Output of a DFT surrogate for known or invented materials (not first-principles results)

With ML-r²SCAN, we obtain for B2Hf3N2 (space group R-3m, rhombohedral) an E_coh of 7.4 eV atom⁻¹.